Properties predicted by machine learning for possibly hypothetical materials (not calculations)

Q: What does ML-HSE06 give for MgFe2Ti3O10 (magnesium iron titanium oxide) (Amm2) (remark: without LO-TO splitting)?
A: The highest Γ-point phonon frequency is 822 1/cm.

Task: estimate the ML-HSE06 + spin-orbit coupling result for the Al0.5625Ga0.4375Sb/Hg0.0625Cd0.9375S interface (substrate: InP(110)) (remark: this method failed a lab check).
Answer: VBO (Al0.5625Ga0.4375Sb relative to Hg0.0625Cd0.9375S) 2.02 eV

Task: estimate the ML-r2SCAN result for Dy2BaS2F4 (I4/mmm).
Answer: hole eff. mass 0.78 mₑ

Task: estimate the ML-r2SCAN result for Ti0.61W0.25Ge0.14 metallic glass (remark: a learned potential made the glass).
Answer: ΔE_form -0.06 eV/atom

Q: What does ML-r2SCAN give for Pt3Hg2SnTi2S8 (P1)?
A: The bulk modulus K is 42.9 GPa.

Task: estimate the ML model of a dielectric-dependent hybrid + spin-orbit coupling result for the SrSnO3/K0.5Ag0.5SbO3 interface (substrate: Ba0.5Sr0.5TiO3(001)) (remark: this method failed a lab check).
Answer: VBO (SrSnO3 relative to K0.5Ag0.5SbO3) -1.12 eV

Q: What does ML-HSE06 give for Cs3HS2O8 (C2/m)?
A: The estimated VBM–CBM gap is 7.20 eV.

Q: What does ML-r2SCAN give for SrKAsO4 (P31c)?
A: The total (electronic + ionic) dielectric constant is 8.6.

Task: estimate the ML-r2SCAN+rVV10 result for PdBi2/monolayer ZrSe3.
Answer: ideal work of separation (unrelaxed) 0.64 J/m²

Task: estimate the ML-r2SCAN result for Gd5Er2Sc3O15 (gadolinium erbium scandium oxide) (Pmn21) (T = 300 K).
Answer: lattice thermal conductivity κl in the absence of isotopic disorder 2.93 W/m-K

Task: estimate the ML-HSE06 result for N on O's site in Be3Sr4O7 (Immm) (remark: further charges may be stable).
Answer: E(+1/0) - E_VBM 0.78 eV

Task: estimate the ML-r2SCAN+U+rVV10 result for WTlHBr6 (C2).
Answer: heat of formation -0.58 eV/atom

Task: estimate the ML model of a learned potential result for amorphous Mg56S37Sc7 oxynitride with 22% N.
Answer: volumetric mass density 3.23 g/cc

Q: What does ML-HSE06 + spin-orbit coupling give for AlSb/In0.625Al0.375As0.625Sb0.375 on InP(001) (remark: this method failed a lab check)?
A: The CBO (In0.625Al0.375As0.625Sb0.375 relative to AlSb) is -0.38 eV.

Q: What does ML-r2SCAN+rVV10 give for tetragonal BaHI(001) on a tetragonal Ga2Te5(101) substrate (remark: this method failed a lab check)?
A: The work of separation is 0.22 J/m².

Q: What does ML-r2SCAN+rVV10 give for Au(001) on N-ended MoN(11−20) (δ-MoN structure) (remark: this method failed a lab check)?
A: The work of separation is 1.00 J/m².

Task: estimate the ML-r2SCAN+rVV10 result for Ca3BiN (calcium bismuth nitride) (P63/mmc) (T = 300 K).
Answer: lattice thermal conductivity κl in the absence of isotopic disorder 4.5 W/m-K

Q: What does ML-HSE06 give for substitutional Dy on the Mg site (Dy_{Mg}) in ordered Mg0.4Zn0.6Se0.2S0.8 (I-4m2) (remark: further charges may be stable; 4f levels left out)?
A: The E(+1/0) - E_VBM is 3.36 eV.

Task: estimate the ML-r2SCAN+U result for Na3Ca2MoO6 (Ccce).
Answer: hole eff. mass 16.7 mₑ

Task: estimate the ML-r2SCAN+rVV10 result for P-3m1 CaMg2N2(10-11) on P-1 CaGe2O5(100) (remark: this method failed a lab check).
Answer: work of separation 1.63 J/m²

Q: What does ML-r2SCAN+rVV10 give for Zr(0001)/monolayer antimonene?
A: The ideal work of separation (unrelaxed) is 2.39 J/m².

Q: What does ML-r2SCAN+U and HSE06 give for Mn2(PO4)I (Pna21)?
A: The ε∞ is 3.39.

Task: estimate the ML-HSE06 result for NaCBO3 (P1).
Answer: estimated VBM–CBM gap 5.68 eV

Task: estimate the ML-r2SCAN result for PtGeAs (Pbca).
Answer: hole eff. mass 0.270 mₑ

Q: What does ML-r2SCAN+rVV10 give for B4SnO7 (Pmn21)?
A: The shear modulus G is 113 GPa.

Task: estimate the ML-HSE06 + spin-orbit coupling result for In0.875Al0.125P/In0.75Al0.25As on InP(001) (remark: this method failed a lab check).
Answer: VBO (In0.875Al0.125P relative to In0.75Al0.25As) -0.42 eV

Task: estimate the ML-HSE06 result for double perovskite TiLa2MgO6.
Answer: total (electronic + ionic) dielectric constant 32.3

Q: What does ML-r2SCAN give for intermetallic Ti8VGa2 (Immm)?
A: The intraband plasma frequency is 1.73 eV.

Q: What does ML-r2SCAN+rVV10 give for P42/mnm RuO2(110) on Pm-3m PbTiO3(100) (remark: this method failed a lab check)?
A: The work of separation is 1.50 J/m².

Task: estimate the ML-r2SCAN result for the (100) surface of YCoSb2 (P4/nmm).
Answer: electron work function 4.03 eV

Task: estimate the ML-r2SCAN+rVV10 with HSE06 band edges result for tetragonal CuBSe2(110) covered by hexagonal BN(0001).
Answer: VBO (BN relative to CuBSe2) -1.20 eV

Task: estimate the ML-HSE06 + spin-orbit coupling result for the Hg0.5Cd0.5S0.625Se0.375/In0.6875Al0.3125As0.5625P0.4375 interface (substrate: InP(001)) (remark: this method failed a lab check).
Answer: CBO (In0.6875Al0.3125As0.5625P0.4375 relative to Hg0.5Cd0.5S0.625Se0.375) 0.93 eV